Machine-learning estimates, not calculations

[estimated r2SCAN+rVV10] ZrRh3(110)/Ti2AlN(0001) interface: work of separation = 5.44 J/m²
[estimated r2SCAN+rVV10] HoRh(110)/CaZn2As2(10-11) interface (remark: this method failed a lab check: work of separation): work of separation = 1.69 J/m²
[estimated r2SCAN+rVV10] NiAs(10-10)/WB(001) interface: work of separation = 2.16 J/m²
[estimated r2SCAN+rVV10] Mo(110) on Ti-ended Ti2AlC(0001) (211 MAX structure) (remark: this method has passed no lab check, and failed one on pairs that react): work of separation = 5.36 J/m²
[estimated r2SCAN+rVV10] Fm-3m VN(100) on R3m InSe(0001) (remark: this method failed a lab check: work of separation): work of separation = 0.45 J/m²
[estimated r2SCAN+rVV10] P6/mmm SrAg5(0001) on Pm-3m SmRh(110): work of separation = 2.07 J/m²
[estimated r2SCAN+rVV10] Pb(100)/AgInSe2(103) interface (remark: this method failed a lab check: work of separation): work of separation = 0.67 J/m²
[estimated r2SCAN+rVV10] Ta2Si(112)/CoSn2(101) interface: work of separation = 2.84 J/m²
[estimated r2SCAN+rVV10] P63/mmc TlInS2(0001) on C2/c BiO2(111): work of separation = 0.49 J/m²
[estimated r2SCAN+rVV10] Ta2Ni(101)/TiSi2(010) [Cmcm] interface: work of separation = 4.73 J/m²
[estimated r2SCAN+rVV10] TaMoN(001)/Tc(10-10) interface: work of separation = 2.97 J/m²
[estimated r2SCAN+rVV10] RuAl(110) on top of olivine-type BeAl2O4(101) (remark: this method failed a lab check: a work of adhesion's change between two substrates): work of separation = 1.55 J/m²
[estimated r2SCAN+rVV10] R-3 Mo3Te4(01-12) on F-43m BN(110) (remark: this method failed a lab check: work of separation): work of separation = 0.28 J/m²
[estimated r2SCAN+rVV10] Mg(0001) on top of aluminium diboride-type MgB2(10−11) (remark: this method has passed no lab check, and failed one on pairs that react): work of separation = 1.84 J/m²
[estimated r2SCAN+rVV10] P6/mmm YCu5(10-10) on P-6m2 ZrTe(10-10): work of separation = 1.61 J/m²
[estimated r2SCAN+rVV10] SrRuO3(010)/CuScO2(11-20) interface (remark: this method failed a lab check: work of separation): work of separation = 1.66 J/m²